Surrogate-model predictions

rutile TiO2, nearest-neighbor pair of Zn replacing a Ti atom and Mo substituting for Ti | ML-predicted HSE06 | energy gain upon Mo_Ti(+2) + Zn_Ti(-2) → Mo_Ti–Zn_Ti(0) 0.41 eV
wurtzite ZnO, Sn_Zn substitution beside B at a Zn site | ML-HSE06 | pair binding energy (B_Zn(+1) + Sn_Zn(+2) → B_Zn–Sn_Zn(+3)) -0.62 eV